Estimates, from a fitted model

# ML-estimated band gap [eV]; ML-estimated volume per atom V₀ [Å³]
Rb2.02Gd2Cu1.98Se5 = 1.93 26.6
HfS2.94Se0.06 = 2.08 20.4
tetragonal Cu2AuI4 [No. 121] = 1.56 31.1
K2SnP0.12As1.88S6 = 1.93 25.9
CdNbNO2 = 2.32 12.22
orthorhombic Ba2ZnP2 [No. 72] = 1.30 28.8
BaZrS1.89Se1.11 = 1.62 26.1
SrHgGeS4 = 3.01 24.6
MnAsSbS7 = 1.83 23.8
Cd0.5In0.9Al1.35Ag0.25Te4 = 1.30 32.7
Na2Ga2GeSe6 = 2.57 26.4
Sn0.11Ge0.89Se = 1.07 23.9
Ba5Nb3.8O15Sb0.2 = 3.82 14.36
Sm0.5Dy0.5ScFe2O6 = 1.89 11.19
K6La3S16SbTi3 = 1.95 26.2
HgS2 = 1.86 22.1
Cu2Hg3Se4 = 0.62 24.3
La2ZrO4 = 2.29 15.38
Cs2Ag0.2Na0.8SbCl6 = 2.69 31.6
Bi0.999V0.997Cr0.003S4 = 0.85 21.8
VInFeS5 = 0.92 20.4
Ni10Si16(B2O17)3 = 4.88 10.16
tetragonal CaLi2SnS4 [No. 121] = 3.00 21.3
Cd0.8Cu0.2S = 1.85 23.2